Surrogate-model predictions

Pnnm Zr$_2$Se(100) covered by I4/m Hf$_5$Te$_4$(110) | ML-predicted r2SCAN+rVV10 | interfacial work of separation 1.2 J m-2
Fd-3m YIr$_2$(110) covered by P6/mmm TaB$_2$(10-11) | ML-predicted r2SCAN+rVV10 | interfacial work of separation 3.9 J m-2
I4/m Nb$_5$Se$_4$(110) covered by P6$_3$/mmc AuSn(10-11) | ML-predicted r2SCAN+rVV10 | interfacial work of separation 1.1 J m-2
Pbam Pb$_3$O$_4$(100) covered by C2/m Ta$_2$Te$_3$(20-1) | ML-predicted r2SCAN+rVV10 (remark: this method failed a lab check: work of separation) | interfacial work of separation 0.4 J m-2